Surrogate-model predictions

| compound | method | ideal work of separation [J/m^2] |
|---|---|---|
| film of SmRh(111) on Cu3Al(001) | ML-r2SCAN+rVV10 | 3.29 |